Surrogate-model predictions

formula & theory & remark & result \\
\hline
Ce(111)/CoSi(001) stack & surrogate r2SCAN+rVV10 & this method has passed no lab check, and failed one on pairs that react & separation work 3.35 J m⁻² \\
LaCd(111) deposited on MnAs(10-10) & surrogate r2SCAN+rVV10 & - & ideal work of separation (W_sep) 1.99 J m⁻² \\
LaTe(100) deposited on Ag2MoO4(110) & surrogate r2SCAN+rVV10 & this method failed a lab check: work of separation & ideal work of separation (W_sep) 1.98 J m⁻² \\
I41md NbP(101) on Fm-3m K2Te(111) & surrogate r2SCAN+rVV10 & this method failed a lab check: work of separation & ideal work of separation (W_sep) 0.31 J m⁻² \\
LiPb(11-20) deposited on FeGa3(101) & surrogate r2SCAN+rVV10 & this method failed a lab check: work of separation & ideal work of separation (W_sep) 1.5 J m⁻² \\
Co2Al9(001) deposited on CuAu3(100) & surrogate r2SCAN+rVV10 & - & ideal work of separation (W_sep) 3.69 J m⁻² \\
BeAl2O4(100) deposited on GdAlO3(110) & surrogate r2SCAN+rVV10 & - & ideal work of separation (W_sep) 3.02 J m⁻² \\
BaTe3(100) deposited on RbLaSe2(0001) & surrogate r2SCAN+rVV10 & - & ideal work of separation (W_sep) 0.32 J m⁻² \\